1. junction between Cd0.125Mg0.875S and In0.0625Al0.625Ga0.3125As0.4375Sb0.5625 (substrate: GaAs(001)): ML-HSE06+SOC (remark: this method failed a lab check) E_v(Cd0.125Mg0.875S) - E_v(In0.0625Al0.625Ga0.3125As0.4375Sb0.5625) -2.5 eV
2. Fm-3m CaS(100) on P3121 GaAsO4(0001): ML-r²SCAN+rVV10 (remark: this method failed a lab check) work of separation W_sep 1.2 J m⁻²
3. Ba12 F1 In2 N2 Na16 [P21/c, No. 14]: ML-r2SCAN meta-GGA E_f -0.3 eV per atom
4. monoclinic ordered AgGaTe₀.₅Se₁.₅ [C2], Ag-site Sm: ML-HSE06 hybrid DFT (remark: further charges may be stable; 4f levels left out) transition level ε(1+/0) measured from the VBM 1.3 eV